# ML estimates for materials that may not exist (not calculations)

ML-r²SCAN+rVV10 predicts that P-43m Cu3TaTe4(110) on Fm-3m ZrO2(110), fit 3 (remark: this method failed a lab check) has a work of separation of 0.79 J/m².
ML-r²SCAN+rVV10 gives Ia-3 In2O3(100) on I41md TaAs(001) (remark: this method failed a lab check) a work of separation of 3.65 J/m².
ML-r²SCAN+rVV10 predicts that the TiN (100) (Fm$\bar{3}$m)/Fe$_2$B (101) (I4/mcm) interface (remark: this method failed a lab check) has a work of separation of 2.47 J/m².
ML-r²SCAN+rVV10 predicts that Fm-3m ZrO2(110) on R-3m Ba2NF(10-14) (remark: this method failed a lab check) has a work of separation of 1.69 J/m².
ML-r²SCAN+rVV10 predicts that Fm-3m KCl(100) on C2/m Al2O3(100) (remark: this method failed a lab check) has a work of separation of 0.28 J/m².
ML-r²SCAN+rVV10 predicts that the MnGa (101) (P4/mmm)/VB (111) (Cmcm) interface (remark: this method failed a lab check) has a work of separation of 3.77 J/m².
ML-r²SCAN+rVV10 predicts that the Zr$_5$Ge$_3$ (10$\bar{1}$0) (P6$_3$/mcm)/MoTe$_2$ (0001) (P6$_3$/mmc) interface, coincidence cell 2 (remark: this method failed a lab check) has a work of separation of 1.45 J/m².
ML-r²SCAN+rVV10 gives the InSe (0001) (P$\bar{6}$m2)/CaNb$_2$O$_4$ (010) (Pbcm) interface (remark: this method failed a lab check) a work of separation of 0.81 J/m².
ML-r²SCAN+rVV10 gives the GeO$_2$ (10$\bar{1}$1) (P3$_1$21)/InGaN$_2$ (100) (Pmc2$_1$) [wurtzite (11-20)] interface (remark: this method failed a lab check) a work of separation of 2.18 J/m².
ML-r²SCAN+rVV10 gives P-3m1 TiS2(0001) on R3m ZrCl2(0001) (remark: this method failed a lab check) a work of separation of 0.34 J/m².
ML-r²SCAN+rVV10 predicts that R-3m Bi(0001) on P-62m CaAgAs(10-10) (remark: this method failed a lab check) has a work of separation of 0.83 J/m².
ML-r²SCAN+rVV10 gives the KNdS$_2$ (0001) (R$\bar{3}$m)/SrN$_2$O$_6$ (100) (Pa$\bar{3}$) interface (remark: this method failed a lab check) a work of separation of 0.18 J/m².